Surrogate-model predictions

| Compound | Method | Remark | Work of separation [J/m²] |
|---|---|---|---|
| trigonal BaMg2P2(0001) on a SiO2(110) [I-42d] substrate | ML-r2SCAN+rVV10 | - | 1.91 |
| tetragonal WB(001) on a cubic ScN(100) substrate | ML-r2SCAN+rVV10 | this method failed a lab check: work of separation | 3.26 |
| cubic ZrIr3(100) on a tetragonal Cu2CdGeSe4(001) substrate | ML-r2SCAN+rVV10 | this method failed a lab check: work of separation | 2.6 |
| trigonal BiPO4(10-10) on a zircon-type CaCrO4(100) substrate | ML-r2SCAN+rVV10 | - | 0.92 |